In place of calculations or measurements, all entries below give a machine-learned model's estimate of what the named method would yield. Some random noise has been added.

The ML-r2SCAN functional places the dopant segregation energy (best interface site relative to the semiconductor interior, negative if the interface is preferred) for the palladium interstitial at the plane of contact between Hf$_{3}$Ge$_{2}$ and Si(001) (remark: an idealized interface) at -1.9 eV.
The ML-r2SCAN segregation energy (dopant energy at the best interface site minus that inside the semiconductor) for the Ga_Si substitutional defect at the plane of contact between YZn$_{3}$ and Si(110) (remark: an idealized interface) is about -0.8 eV.
For one cobalt atom in an interstitial position at an interface site in the PdCu$_{3}$/Si(110) stack (remark: an idealized interface), the segregation energy (dopant energy at the best interface site minus that inside the semiconductor) at the ML-r2SCAN level of theory is about -1.9 eV.
For a single hydrogen interstitial at the ScSn$_{2}$ (relaxed from COD 2003934)/Si(110) interface (remark: an idealized interface), the segregation energy (minimum dopant energy over interface sites minus its energy within the semiconductor) at the ML-r2SCAN level of theory is -1.7 eV.
Here the segregation energy for a substitutional aluminum atom at the junction of NiAl and Si(110) (remark: an idealized interface) is given by ML-r2SCAN as about -1.19 eV.
With the ML-r2SCAN functional, the interface segregation energy (referenced to the dopant inside the semiconductor, negative if the best interface site attracts it) for a single carbon interstitial where TaB$_{2}$ (AlB2 type) meets SiGe(110) (remark: an idealized interface) works out to -2.2 eV.
